Estimates from a network trained on simulations.

We ran ML-r2SCAN+U shifted to the HSE06 gap on monoclinic V2NiO4 (Cm, no. 8) and found that its ideal solar cell efficiency for a 0.5 μm thick absorber with direct absorption only is 18.7 %.
We ran ML-HSE06 on orthorhombic Zn3MgSb8O24 (Pnna, no. 52) and found that its R (below E_g) is 0.103.
When trigonal InTa5 (P-3m1, no. 164) is calculated with ML-r²SCAN, the reflectance (λ = 450 nm) is 49.8 %.
When Sc4Cu2SnC (R-3m) is calculated with ML-r²SCAN, the bulk resistivity × electron mean free path is 22.0 ×10⁻¹⁶ Ω m².
We ran ML-r2SCAN+SOC on Sr9La2Bi4O18 (Pnnm) and found that its spin-splitting strength α in the conduction band is 0.0000 eV Å.
When amorphous Ga46In37Zn17 oxide is calculated with ML-r2SCAN with HSE06's shift (remark: a learned potential made the glass; this method failed a lab check), the refractive index n at λ = 633 nm is 2.009.
We ran ML-r2SCAN+SOC on orthorhombic ZnTlCsF6 (Imma, no. 74) and found that its conduction-band spin splitting is 0.0 meV.
We ran ML-r²SCAN on orthorhombic Rh3Ir3MoGa5 (Immm, no. 71) and found that its E_form (SOC) is -0.45 eV atom⁻¹.